compound	method	remark	work of separation [J/m²]
Lu (10-10) (P63/mmc)/TiSe2 (0001) (P-3m1)	ML-r²SCAN+rVV10	this method failed a lab check	2.44
BaTiF6 (11-20) (R-3m)/Ba2Bi2O5 (10-1) (P21/c)	ML-r²SCAN+rVV10	this method failed a lab check	0.35
P63/mmc AgCoO2(10-10) on P4/nmm ThOTe(001)	ML-r²SCAN+rVV10	this method failed a lab check	0.46
NbO (100) (Pm-3m)/ThCl4 (100) (I41/amd)	ML-r²SCAN+rVV10	this method failed a lab check	0.95
Ir2Si (010) (Pnma)/BN (0001) (P63/mmc)	ML-r²SCAN+rVV10	this method failed a lab check	0.44
SrBi2Ta2O9 (100) (Cmc21)/Ca3PN (110) (Pm-3m)	ML-r²SCAN+rVV10	this method failed a lab check	1.71
P63/mmc Nb4AlC3(0001) on R-3m Ge4As2Te7(0001)	ML-r²SCAN+rVV10	this method failed a lab check	2.13
InSb (100) (F-43m)/Rb2CaH4 (001) (I4/mmm)	ML-r²SCAN+rVV10	this method failed a lab check	0.48
KNO3 (11-20) (R3m)/Co2FeAl (100) (Fm-3m)	ML-r²SCAN+rVV10	this method failed a lab check	1.63
Fm-3m Au(111) on C2/c BiVO4(010)	ML-r²SCAN+rVV10	this method failed a lab check	0.61
Pr2O2Se (01-11) (P-3m1)/BAs (110) (F-43m)	ML-r²SCAN+rVV10	this method failed a lab check	0.62
Mo2C (010) (Pbcn)/Se (10-10) (P3121)	ML-r²SCAN+rVV10	this method failed a lab check	3.34